Surrogate-model predictions

Calculations on GeS monolayer in contact with HfTe$_2$ with ML-r²SCAN+rVV10 yield a W$_{ad}$ (unrelaxed) of 0.3 J/m2. With ML-DFT-r2SCAN, we obtain for a TiB contact on AlN(000$\bar{1}$) an interfacial energy σ of 2.2 J/m2. With ML-DFT-HSE06, we obtain for orthorhombic ordered Rb$_{0.5}$Li$_{0.5}$NpS$_2$ (No. 63) a predicted E$_g$ of 1.2 eV. Calculations on O migration by the vacancy mechanism in YTaO4 (P21/c) (charge: -2, path: the easiest) with ML-HSE06 on a learned potential's paths yield an E$_m$ of 0.7 eV. With ML-DFT-HSE06, we obtain for Hf2Pd2AlBi (I-42d) a predicted E$_g$ of 0.6 eV. With ML-DFT-r2SCAN, we obtain for tetragonal ordered Na$_{0.5}$Li$_{0.5}$Sr$_2$Nb$_3$O$_{10}$ (No. 111) an incompressibility of 110 GPa. Calculations on NiPdZn6 (Fm-3m) with ML-DFT-r2SCAN yield a predicted E$_g$ of 0.0 eV. With ML-DFT-r2SCAN, we obtain for SrCaS2 (P-62m) an electronic part of the relative permittivity at the r²SCAN level of 4.4. With ML-DFT-r2SCAN, we obtain for hexagonal Sc$_6$ZnGa (No. 187) a Drude plasma energy ħΩ_p of 2.0 eV. Calculations on MoSSe monolayer (S side down) in contact with Sb(0001) with ML-r²SCAN+rVV10 yield a W$_{ad}$ (unrelaxed) of 0.3 J/m2. With ML-r²SCAN+U, we obtain for orthorhombic WMg$_2$TeO$_8$ (No. 65) (temp. 300 K) a phonon thermal conductivity of the isotopically pure crystal of 15 W m⁻¹ K⁻¹. Calculations on monoclinic Ba$_3$MgAu$_3$ (No. 12) with ML-DFT-r2SCAN yield a Drude plasma energy ħΩ_p of 2.3 eV. Calculations on a (001)-oriented orthorhombic RaVO$_3$Cl surface (No. 62) (from the bulk band edges) with ML-DFT-HSE06 yield an ionization potential of 7.7 eV. Calculations on a-Nb$_{0.54}$Si$_{0.2}$Ti$_{0.16}$Hf$_{0.1}$O$_{2.27}$ with ML-r²SCAN+rVV10 (remark: a learned potential made the glass) yield a formation energy per atom of -3.0 eV atom⁻¹. With ML-r²SCAN with hybrid band edges, we obtain for a-NbO$_{1.52}$N$_{0.65}$ on top of GaN (remark: a learned potential made the glass; this method failed a lab check) a CBO (barrier for electrons) of 0.2 eV. Calculations on rhombohedral MoCrFe (No. 166) with ML-DFT-r2SCAN yield a Drude plasma energy ħΩ_p of 2.5 eV.